Surrogate-model predictions

estimated r2SCAN+rVV10 predicts that ThCl4 (001) covered by WC (10-10) (remark: this method failed a lab check: work of separation) has a work per unit area to separate the interface into two free surfaces of 0.4 J/m2. estimated r2SCAN+rVV10 predicts that Sc2C (10-10) covered by NbAs (101) has a work per unit area to separate the interface into two free surfaces of 2.6 J/m2. estimated r2SCAN+rVV10 predicts that RbCl (100) covered by YSi (111) (remark: this method failed a lab check: work of separation) has a work per unit area to separate the interface into two free surfaces of 0.4 J/m2. estimated r2SCAN+rVV10 predicts that Fm-3m Co2FeAl(110) on Pnma ZrPtGe(001) has a work per unit area to separate the interface into two free surfaces of 3.6 J/m2. estimated r2SCAN+rVV10 predicts that Rb2PtCl6 (110) covered by W5Si3 (110) (remark: this method failed a lab check: work of separation) has a work per unit area to separate the interface into two free surfaces of 1.1 J/m2. estimated r2SCAN+rVV10 predicts that WS2 (0001) covered by VB2 (10-11) (remark: this method failed a lab check: work of separation) has a work per unit area to separate the interface into two free surfaces of 0.4 J/m2. estimated r2SCAN+rVV10 predicts that a film of Pb (001) on bismite-structured Bi2O3 (−101) (remark: this method failed a lab check: a work of adhesion's change between two substrates) has a reversible work per unit area to separate the interface into two free surfaces of 0.6 J/m2. estimated r2SCAN+rVV10 gives Imma Zn2SnO4(010) [spinel (110)] on R3m GeTe(11-20) a work per unit area to separate the interface into two free surfaces of 1.5 J/m2. estimated r2SCAN+rVV10 predicts that a film of Ir (111) on rhombohedral trifluoride-structured AlF3 (11−20) (remark: this method failed a lab check: a work of adhesion's change between two substrates) has a reversible work per unit area to separate the interface into two free surfaces of 0.3 J/m2. estimated r2SCAN+rVV10 gives Na2O (110) covered by NbTe4 (100) (remark: this method failed a lab check: work of separation) a work per unit area to separate the interface into two free surfaces of 0.6 J/m2. estimated r2SCAN+rVV10 predicts that FePt (001) covered by V5Si3 (101) has a work per unit area to separate the interface into two free surfaces of 4.8 J/m2. estimated r2SCAN+rVV10 predicts that BaHCl (001) covered by Au (111) (remark: this method failed a lab check: work of separation) has a work per unit area to separate the interface into two free surfaces of 0.5 J/m2.